Estimates, from a fitted model

Columns: ML-estimated ΔH_f [eV/atom]; ML-estimated mean atomic volume [Å³ per atom]
PaVI₆: -1.03, 39
PuCu2 (space group Fd-3m): -0.14, 17.5
Sr2Po3PbO10: -1.75, 15.6
ThB: -0.51, 19.2
U₂Br₂Te₄O₁₁: -1.88, 18.3
SrPuO₃: -3.45, 15.5
U₃Ge: -0.25, 21
NpBr₅ (space group C2/c): -1.35, 33
PuSe₃: -1.24, 24
UAl₁₂ (space group Fm3̄m): -0.14, 17.8
Ac₂S₃: -2.52, 27
U0.06Li16.36Si4: -0.24, 16.1
AgPo2O (space group Pnma): -0.24, 23
Np₀.₉₄Mo₀.₀₆Br₃: -1.89, 30
NaTh: 0.12, 32
CaTaPa2: 0.06, 27
PuGeO₄: -2.75, 12.7
CsPaO3: -3.38, 17.5
Th₂Cu₁₇: -0.10, 14.1
UPb₂O₅: -2.30, 16.9
Th₀.₈₅Pu₀.₁₅Ge (space group Pnma): -0.82, 25
U3NdNbZn3O16: -2.97, 13.5
NpSe₆ (space group Pm3̄m): -0.56, 27
ThSiS₄: -1.56, 24
NpTe₂: -1.10, 29
ThBe₂Co₅Rh₂: -0.27, 12.9
(NH₄)₂PuF₆: -1.79, 9.2
AmBr₃ (space group R3̄): -1.99, 30
ThYb₂: -0.04, 37
NpMo₂: 0.03, 18.7
Zr₀.₇₃U₀.₂₇O₀.₀₀₂₁: -0.03, 23
AmAsO₄: -2.54, 13.4